Properties predicted by machine learning for known or invented materials:

When BaCaF$_{5}$ in Pmmm, #47 is calculated with ML-HSE06 hybrid DFT, the predicted VBM–CBM gap is 0.9 eV.
We ran ML-r2SCAN and HSE06 on Na$_{7}$Yb$_{3}$Cr$_{4}$O$_{20}$ in P$\bar{4}$m2, #115 and found that its electronic dielectric constant is 3.0.
When the (110) surface of HgFe4O7 in C2/c is calculated with ML-r2SCAN meta-GGA, the specific surface energy is 0.9 J/m2.
We ran ML-r2SCAN+rVV10 with HSE06 band edges on RuAl(110) on Ga2O3(0001) (corundum structure) and found that its electron injection barrier is 1.3 eV.
When Ti$_{4}$AlN$_{2}$(130) surface in Cmcm, #63 is calculated with ML-DFT (PBEsol), the specific surface energy is 1.9 J/m2.
We ran ML-r2SCAN+U on the (100) surface of TiV2O5 in P-1 (from the bulk band edges) and found that its IP is 4.9 eV.
We ran ML-r2SCAN meta-GGA on SrS(100) surface in Fm$\bar{3}$m, #225 and found that its specific surface energy is 0.4 J/m2.
When Cs$_{2}$ZnHfS$_{4}$ in C2/c, #15 is calculated with ML-r2SCAN+rVV10, the heat of formation is -1.5 eV per atom.
We ran ML-r2SCAN with HSE06 band edges on the AlGaN$_{2}$(000$\bar{1}$)–Ta$_{2}$B interface (remark: this method failed a lab check) and found that its electron injection barrier is 1.2 eV.
When amorphous 70.7SiO$_{2}$·10.5Ta$_{2}$O$_{5}$·18.8SrO is calculated with ML-r2SCAN+rVV10 (remark: a learned potential made the glass), the formation energy per atom is -3.0 eV per atom.
We ran ML-r2SCAN+rVV10 with HSE06 band edges on P3121 BaZnO2(10-10) on Pnma Ca2Ge(001) and found that its valence band lineup (BaZnO$_{2}$ measured from Ca$_{2}$Ge) is -3.4 eV.
When the Ba–In antisite pair in BaIr$_{4}$In$_{6}$ in I$\bar{4}$2m, #121 (charge: 0) is calculated with ML-r2SCAN meta-GGA, the defect formation energy E$_{form}$ of a closely spaced antisite pair is 1.8 eV.